These calculated values have been blurred a little, so none is exact

Within approximate DFT-HSE06, substitutional N on the O site complexed with H in an interstitial position in bixbyite yttrium sesquioxide is found to have a (3+/0) charge transition level below the CBM of 4.78 eV.

Within approximate DFT-HSE06, substitutional Ca on the Hf site complexed with Li in an interstitial position in monoclinic hafnium(IV) oxide (remark: the host may rearrange around Ca_Hf–Li_i(+1)) is found to have a (1+/1−) charge transition level below the CBM of 5.17 eV.

Within approximate DFT-HSE06, C on N's site next to Si on Al's site in wurtzite AlN (P63mc) is found to have a (2+/1+) charge transition level below the CBM of 5.41 eV.

Substitutional La on the Zr site complexed with substitutional La on the Zr site in baddeleyite (zirconium(IV) oxide) was studied in approximate DFT-HSE06 (remark: the host may rearrange around La_Zr–La_Zr(+2); the host may rearrange around La_Zr–La_Zr(0)), where its (2+/0) charge transition level below the CBM equals 5.05 eV.